Neither calculated nor measured, every value below is a machine-learned model's estimate of what the named method would find. Some random noise has been added.

In the case of the first-neighbour pair formed by one B atom in place of a host Y atom and a single Hf interstitial in Y2O3 (Ia-3), the pair binding strength (energy by which the neutral pair lies below its separate neutral constituents) from ML-predicted HSE06 is about 3.5 eV.
Based on ML-predicted r2SCAN, the segregation energy (final minus initial energy as the dopant leaves the semiconductor interior for the best interface site) for In substituting for Ge at the interface between V3Ge and Ge(110) (remark: an idealized interface) is estimated at about -1.17 eV.
ML-predicted HSE06 predicts the binding energy (separated minus paired, all defects neutral) for the Re_Zr substitutional defect directly beside the Ta_Zr substitutional defect in ZrO2 to be 3.0 eV.
Entry for Ni(001) bonded to SrO(001) (rock salt structure) with 7.6 atoms of N per square nanometre in between (remark: not checked against measurements): ML-predicted r2SCAN impurity-modified work of separation = 0.3 J/m².
We consider a single Na interstitial where amorphous Al0.7Ca0.3O1.35 meets SiGe3(001) (remark: an idealized interface; a learned potential made the glass), for which the ML-predicted r2SCAN segregation energy per atom (most stable interface position minus a position inside the semiconductor) is -2.47 eV.
Evaluating the neutral complex binding energy for a defect pair in SiGe, ordered as zinc blende (the real alloy is random) with one Ru atom in an interstitial position next to one In atom in place of a host Ge atom with ML-predicted HSE06 gives 1.2 eV.
Within ML-predicted r2SCAN, the relaxed adhesion energy (work per area to split the interface, minimized over which surface keeps the impurity) for Bi(0001) bonded to Al-ended 211 MAX-type V2AlC(0001) with B at 9.6 atoms per nm² in between (remark: not checked against measurements) comes to 0.1 J/m2.
